Surrogate-model predictions

At the surrogate r²SCAN+rVV10 level, LiRhO2(10-14) [R-3m]/CdGeAs2(100) [I-42d] shows a work of separation of 1.26 J/m². At the surrogate r²SCAN+rVV10 level, Co(110) [Fm-3m]/Cu2SnTe3(101) [Imm2] shows a work of separation of 2.18 J/m². At the surrogate r²SCAN+rVV10 level, AlAsO4(0001) [P3121]/Ho2O2Se(0001) [P-3m1] shows a work of separation of 1.51 J/m². According to surrogate r²SCAN+rVV10, TiAl(101) on Mo-ended Mo3Si(110) (A15 structure) (remark: this method has passed no lab check, and failed one on pairs that react) has a work of separation of 4.19 J/m². According to surrogate r²SCAN+rVV10, Ca(001) on a rutile-type SiO2(100) substrate (remark: this method failed a lab check: a work of adhesion's change between two substrates) has a work of separation of 0.86 J/m². According to surrogate r²SCAN+rVV10, P63/mcm Zr5Al3C(10-10) on I4/mmm Pa(110) has a work of separation of 3.01 J/m². At the surrogate r²SCAN+rVV10 level, Rh(001) on an OsO2(101) substrate (remark: this method has passed no lab check, and failed one on pairs that react) shows a work of separation of 3.13 J/m². According to surrogate r²SCAN+rVV10, Nb3B2(110) [P4/mbm]/ZrO2(100) [P42/nmc] (remark: this method failed a lab check: work of separation) has a work of separation of 2.16 J/m². According to surrogate r²SCAN+rVV10, Ag(111) on a Ni2B(101) substrate (remark: this method has passed no lab check, and failed one on pairs that react) has a work of separation of 2.82 J/m². According to surrogate r²SCAN+rVV10, TaRu(101) [P4/mmm]/GdGaO3(100) [Pnma] (remark: this method failed a lab check: work of separation) has a work of separation of 2.83 J/m². According to surrogate r²SCAN+rVV10, TaNi2(110) [I4/mmm]/OsP2(010) [Pnnm] (remark: this method failed a lab check: work of separation) has a work of separation of 3.8 J/m². At the surrogate r²SCAN+rVV10 level, Sc2C(10-10) [P-3m1]/Sr3P2O8(01-15) [R-3m] (remark: this method failed a lab check: work of separation) shows a work of separation of 1.34 J/m². At the surrogate r²SCAN+rVV10 level, W(110) [Im-3m]/Ag2O(110) [Pn-3m] (remark: this method failed a lab check: work of separation) shows a work of separation of 3.8 J/m². At the surrogate r²SCAN+rVV10 level, Ibam SiS2(100) on I41/amd ScPO4(110) shows a work of separation of 0.21 J/m². According to surrogate r²SCAN+rVV10, ScRh3(110) [Pm-3m]/NaInSe2(01-12) [R-3m] (remark: this method failed a lab check: work of separation) has a work of separation of 2 J/m². According to surrogate r²SCAN+rVV10, Gd2BiO2(001) [I4/mmm]/Au(111) [Fm-3m] has a work of separation of 2.72 J/m². According to surrogate r²SCAN+rVV10, C2/m BaBiO3(10-1) on F-43m GaN(110) has a work of separation of 1.55 J/m². At the surrogate r²SCAN+rVV10 level, RhTe(10-11) [P63/mmc]/Mo(111) [Im-3m] shows a work of separation of 3.87 J/m². At the surrogate r²SCAN+rVV10 level, BiNbO4(110) [Pnna]/Te3SeO8(001) [P-1] shows a work of separation of 0.5 J/m². At the surrogate r²SCAN+rVV10 level, LaTaO4(100) [P21/c]/La2Zr2O7(110) [Fd-3m] shows a work of separation of 1.32 J/m². At the surrogate r²SCAN+rVV10 level, P4/nmm ZrSiS(001) on Pca21 HfO2(110) (remark: this method failed a lab check: work of separation) shows a work of separation of 0.61 J/m². At the surrogate r²SCAN+rVV10 level, Ta5Si3(110) [I4/mcm]/ThRh3(111) [Pm-3m] shows a work of separation of 4.5 J/m². At the surrogate r²SCAN+rVV10 level, CuCrO2(01-12) [R-3m]/Ba2In2O5(100) [Ima2] shows a work of separation of 1.76 J/m². At the surrogate r²SCAN+rVV10 level, P6322 Ni3N(11-21) on Im-3m Nb(110) shows a work of separation of 4.87 J/m².